Surrogate-model predictions

Crystal; Functional; Work of separation [J/m²]
Fm-3m TiN(100) on Cmcm Hf3AlN(001); ML-predicted r2SCAN+rVV10; 1.9